According to ML-r2SCAN, hexagonal Co2Be6B (P-62m, no. 189) has a predicted band gap of 0.00 eV.

At the ML-HSE06 level, Na2Cr(AsO4)(CO3) (P21/m) shows a predicted band gap of 4.89 eV.

At the ML-r2SCAN level, amorphous Si0.79Ti0.21O1.607N0.262 (remark: a learned potential made the glass) shows a formation energy of -2.63 eV/atom.

At the ML-HSE06 level, amorphous 59.2SiO2–28.9Ta2O5–12Y2O3 (mol%) (remark: a learned potential made the glass) shows a predicted gap with tail states of 5.05 eV.

At the ML-r2SCAN+rVV10 level, tetragonal CaSe2 (I4/mmm, no. 139) shows an electron effective mass of 0.28 electron masses.

According to ML-GW (G0W0 from r2SCAN), monoclinic Cd2Si2AsP3 (C2, no. 5) has a predicted band gap of 2.07 eV.

At the ML-r2SCAN+rVV10 with HSE06 band edges level, an As dopant on a P site in monoclinic BaP3 (C2/m, no. 12) (at the allowed chemical potentials that minimize its formation energy) (remark: further charges may be stable) shows a formation energy with Fermi level in mid gap of 0.04 eV.

At the ML-r2SCAN level, crystalline Cr3Fe/amorphous Al2O3 (remark: a learned potential made the glass) shows a unrelaxed work of separation of 2.81 J/m².